A fitted model's guesses for known or invented materials.

In3PtRh2La3 (space group P-62m) by ML-DFT-r2SCAN → unscreened plasma frequency 3.27 eV
InTaO4 (space group P2/c), P on O's site, in the growth that favours it most by ML-r2SCAN with HSE06 band edges (remark: further charges may be stable) → formation energy with the Fermi level at midgap 3.87 eV
Mo(110) deposited on MgCO3(10−14) by ML-r2SCAN+rVV10 with HSE06 band edges → n-type SBH 2.32 eV
amorphous Si0.61C0.39:H (23 at.% H, 1.862 g/cc) by ML-DFT-r2SCAN (remark: a learned potential made the glass) → ε(0) 8.0
Zn0.9375Mg0.0625O/Al0.625In0.375N on a (10−10) ZnO substrate by ML-HSE06 + spin-orbit coupling (remark: this method failed a lab check) → VBM of Mg0.0625Zn0.9375O relative to In0.375Al0.625N 0.03 eV
ScPd3(100) [Pm-3m] deposited on Mo3B2(201) [P4/mbm], lattice match 3 by ML-r2SCAN+rVV10 (remark: this method failed a lab check) → work of separation 3.94 J/m²
Rh7Bi3B2 (space group I4/mmm) by ML-DFT-r2SCAN → formation energy -0.22 eV atom⁻¹
Ca3SnS (space group Pm-3m), Si on S's site by an ML model of the study of a defect (r2SCAN, against HSE06's band edges) (remark: further charges may be stable) → defect formation energy at mid-gap under the most favorable growth conditions 1.50 eV